Estimates for ideal, clean interfaces

With surrogate r2SCAN+rVV10, we obtain for Sb(0001) deposited on SnO2(100) (remark: this method failed a lab check: a work of adhesion's change between two substrates) a work of separation (WoS) of 0.46 J m⁻². With surrogate r2SCAN+rVV10, we obtain for a film of Ca(110) on MgGeP2(101) (remark: this method failed a lab check: work of separation) a work of interfacial separation of 2.12 J m⁻². Calculations on a film of CoGa(110) on ZrRu(111) with surrogate r2SCAN+rVV10 yield a work of interfacial separation of 3.92 J m⁻². Calculations on Cu3Au(111) deposited on Si-terminated CoSi(111) with surrogate r2SCAN+rVV10 (remark: this method has passed no lab check, and failed one on pairs that react) yield a work of separation (WoS) of 3.02 J m⁻². Calculations on P63/mmc RhTe(10-10) on I-43d Y2C3(110) with surrogate r2SCAN+rVV10 yield a work of interfacial separation of 2.24 J m⁻². With surrogate r2SCAN+rVV10, we obtain for a film of HfH2(112) on Nb4AlC3(0001) a work of interfacial separation of 2.91 J m⁻². Calculations on Cmcm ScSi(001) on P-3m1 SrMg2Sb2(0001) with surrogate r2SCAN+rVV10 (remark: this method failed a lab check: work of separation) yield a work of interfacial separation of 0.97 J m⁻². With surrogate r2SCAN+rVV10, we obtain for a film of Cr3C(011) on HoMg(100) a work of interfacial separation of 3.62 J m⁻².